Estimated by a model fitted to DFT

I4/mcm Ta2Si(112) on R-3m Bi2GeTe4(0001) / estimated r²SCAN+rVV10 (remark: this method failed a lab check: work of separation) / interfacial work of separation 2 J/m2
film of Ir(100) [Fm-3m] on HfN(100) [Fm-3m] / estimated r²SCAN+rVV10 / interfacial work of separation 4.4 J/m2
film of Mo5Si3(101) [I4/mcm] on SiO2(10-10) [P3221] / estimated r²SCAN+rVV10 (remark: this method failed a lab check: work of separation) / interfacial work of separation 3.1 J/m2
Fm-3m Ni(110) on P4/nmm BiOI(001) / estimated r²SCAN+rVV10 (remark: this method failed a lab check: work of separation) / interfacial work of separation 0.9 J/m2